Neural-network predictions (not first-principles results)

[ML-r²SCAN+rVV10] Y0.62Ta0.38O1.88 glass (remark: a learned potential made the glass): volumetric mass density = 6.59 g/cm3
[ML-DFT (r2SCAN)] Sc4NiPt3(107) in I4/mmm, no. 139: electron work function = 3.56 eV